# A fitted model's guesses for real and hypothetical materials

compound, method, remark, work of separation [J m⁻²]
P21/m ZrTe3(10-1) on Im-3m Ta(110), ML-r²SCAN+rVV10, this method failed a lab check, 2.41